- amorphous Al39Se27Y17Ta17 oxide: an ML model of a learned potential specific mass 4.55 g/cc
- amorphous tantalum yttrium silicon oxide (Y/(Ta+Y+Si) = 0.24, Si/(Ta+Y+Si) = 0.21): an ML model of a learned potential specific mass 5.81 g/cc
- amorphous silicon tantalum titanium oxide (Ta/(Si+Ta+Ti) = 0.26, Ti/(Si+Ta+Ti) = 0.08): an ML model of a learned potential specific mass 3.50 g/cc
- amorphous silicon lanthanum tantalum oxide (La/(Si+La+Ta) = 0.4, Ta/(Si+La+Ta) = 0.16): an ML model of a learned potential specific mass 5.00 g/cc
- amorphous Se-Ge-Sb-As (21 at.% Ge, 18 at.% Sb and 11 at.% As, balance Se): an ML model of a learned potential specific mass 4.76 g/cc
- amorphous As-Se-Ge (28 at.% Se and 17 at.% Ge, balance As): an ML model of a learned potential specific mass 4.48 g/cc
- amorphous Sb-Se-Te-Ge (29 at.% Se, 23 at.% Te and 17 at.% Ge, balance Sb): an ML model of a learned potential specific mass 5.38 g/cc
- amorphous As54Y46 oxide: an ML model of a learned potential specific mass 4.47 g/cc
- amorphous silicon lanthanum yttrium oxide (La/(Si+La+Y) = 0.34, Y/(Si+La+Y) = 0.22): an ML model of a learned potential specific mass 4.53 g/cc
- amorphous As45Sb13Si8S34: an ML model of a learned potential specific mass 3.72 g/cc
- amorphous Se-As-Ge (47 at.% As and 4 at.% Ge, balance Se): an ML model of a learned potential specific mass 4.25 g/cc
- amorphous As-S-Ge-Si (35 at.% S, 13 at.% Ge and 8 at.% Si, balance As): an ML model of a learned potential specific mass 3.41 g/cc
- amorphous Sb-Se-Ge-Te (32 at.% Se, 24 at.% Ge and 9 at.% Te, balance Sb): an ML model of a learned potential specific mass 5.31 g/cc
- amorphous Si87Mg13 oxide: an ML model of a learned potential specific mass 2.25 g/cc
- amorphous As46Y39Ta15 oxide: an ML model of a learned potential specific mass 4.97 g/cc
- amorphous SiLaON (28.7 at.% Si, 8.1 at.% La, 50.6 at.% O and 12.6 at.% N): an ML model of a learned potential specific mass 3.44 g/cc